Ca2Al3GaSe6S2 in Cm
functional: ML-HSE06
predicted Eg^dir (with SOC): 3.3 eV

Zr3Ca8LiClO18 in P21/c
functional: ML-r²SCAN
predicted Eg^dir (with SOC): 3.2 eV

rubidium oxide (RbO2) in I4/mmm
functional: ML-r²SCAN+rVV10
predicted Eg^dir (with SOC): 0.7 eV

beryllium chromium nitride (Be4CrN4) in P63mc
functional: ML-GW (G₀W₀@r²SCAN)
predicted Eg^dir (with SOC): 1.8 eV

Ba2Se5O3 in Cc
functional: ML-HSE06
predicted Eg^dir (with SOC): 2.2 eV

lanthanum niobium oxide (LaNb3O9) in Pnma
functional: ML-HSE06
predicted Eg^dir (with SOC): 3.7 eV

sodium thallium strontium chloride (NaTlSrCl4) in P21/m
functional: ML-r²SCAN+rVV10
predicted Eg^dir (with SOC): 4.4 eV

AuLa3GeS7 in P63
functional: ML-r²SCAN
predicted Eg^dir (with SOC): 2.1 eV

InSrBaO3Cl in P4/nmm
functional: ML-HSE06
predicted Eg^dir (with SOC): 4.0 eV

lithium thallium yttrium chloride (Li2TlYCl6) in R-3
functional: ML-r²SCAN+rVV10
predicted Eg^dir (with SOC): 4.6 eV

Se5H5CdIN6O in P21/c
functional: ML-HSE06
predicted Eg^dir (with SOC): 3.0 eV

RbCsBr2F12 in R-3
functional: ML-HSE06
predicted Eg^dir (with SOC): 5.1 eV

strontium calcium lead bromide (SrCa2PbBr8) in P2/m
functional: ML-r²SCAN+rVV10
predicted Eg^dir (with SOC): 3.5 eV

AlLaTeS in R3m
functional: ML-HSE06
predicted Eg^dir (with SOC): 1.7 eV

TeSeO5 in P-1
functional: ML-HSE06
predicted Eg^dir (with SOC): 4.2 eV

K2SrThS4 in P2/m
functional: ML-HSE06
predicted Eg^dir (with SOC): 3.3 eV

indium tin fluoride (InSnF3) in P21/m
functional: ML-HSE06
predicted Eg^dir (with SOC): 2.7 eV

mercury lead cadmium fluoride (HgPb2CdF8) in Pmmm
functional: ML-HSE06
predicted Eg^dir (with SOC): 4.0 eV

Gd3Sc3Au2Cl4F18 in Cm
functional: ML-HSE06
predicted Eg^dir (with SOC): 2.4 eV

indium aluminum telluride (InAlTe3) in Cc
functional: ML-r²SCAN+rVV10
predicted Eg^dir (with SOC): 1.2 eV

sodium barium tin telluride (Na2BaSnTe4) in I-42m
functional: ML-r²SCAN+rVV10
predicted Eg^dir (with SOC): 0.8 eV

C12H10CuClN4 in P-1
functional: ML-HSE06
predicted Eg^dir (with SOC): 2.9 eV

MgGa4Sb4Te in R3m
functional: ML-HSE06
predicted Eg^dir (with SOC): 0.7 eV

Cs3ThP3O11 in P-1
functional: ML-r²SCAN
predicted Eg^dir (with SOC): 5.5 eV

zinc thallium gallium oxide (ZnTlGaO4) in Cmcm
functional: ML-GW (G₀W₀@r²SCAN)
predicted Eg^dir (with SOC): 2.1 eV

CsKHgGeTe4 in C2/c
functional: ML-HSE06
predicted Eg^dir (with SOC): 1.1 eV

TlRh2Pb6F21 in P21/c
functional: ML-r²SCAN
predicted Eg^dir (with SOC): 1.4 eV

NaYTeS in R-3m
functional: ML-HSE06
predicted Eg^dir (with SOC): 2.8 eV

magnesium beryllium molybdenum nitride (Mg2BeMoN4) in Pmn21
functional: ML-HSE06
predicted Eg^dir (with SOC): 3.9 eV

rubidium radium tin selenide (Rb2RaSnSe4) in P-1
functional: ML-r²SCAN
predicted Eg^dir (with SOC): 2.2 eV

Cs2TeO4 in Pnma
functional: ML-r²SCAN
predicted Eg^dir (with SOC): 3.8 eV